- amorphous SiO2/HfO2 with a mixed-oxide dipole layer (50% Ge, 50% Tb): ML-r2SCAN meta-GGA (remark: a learned potential made the glass; this method failed a lab check; the HfO2 is largely crystalline) V_t shift -0.209 V
- K3Au5Se4 (space group R-3m), (10-11) surface: ML-r2SCAN meta-GGA valence band maximum below the vacuum level 4.35 eV
- Hg14H38N8CuO12 (space group P-1): ML-r²SCAN+rVV10 effective mass (holes) 5.8 m_e
- ML α-In2Se3 (tetrahedral In down) on an Os (0001) electrode: ML-r²SCAN+rVV10 unrelaxed separation energy per unit area 2.60 J/m2